formula, theory, φBn [eV]
Rh (111) bonded to Sb2O3 (100), ML-r2SCAN+rVV10 with HSE06 band edges, 1.5
Pd (001) bonded to TeO2 (101), ML-r2SCAN+rVV10 with HSE06 band edges, 1.9
W (110) bonded to BaSO4 (001), ML-r2SCAN+rVV10 with HSE06 band edges, 3.6
RuAl(110) on BaO(001) (rock salt structure), ML-r2SCAN+rVV10 with HSE06 band edges, 1.2
Cd(0001) on TiO2-ended SrTiO3(001) (cubic perovskite structure), ML-r2SCAN+rVV10 with HSE06 band edges, 0.2
Ag(001) on BaO(001) (rock salt structure), ML-r2SCAN+rVV10 with HSE06 band edges, 1.8
Zn (0001) bonded to CaWO4 (001), ML-r2SCAN+rVV10 with HSE06 band edges, 1.0
W (110) bonded to LaInO3 (100), ML-r2SCAN+rVV10 with HSE06 band edges, 0.8
Pd (001) bonded to Bi2O3 (010), ML-r2SCAN+rVV10 with HSE06 band edges, 1.6
Cr (110) bonded to La2SiO5 (100), ML-r2SCAN+rVV10 with HSE06 band edges, 2.0
Ta(110) on Li2SiO3(100) (lithium metasilicate structure), ML-r2SCAN+rVV10 with HSE06 band edges, 2.1
Tl (0001) bonded to LiGaO2 (100), ML-r2SCAN+rVV10 with HSE06 band edges, 1.8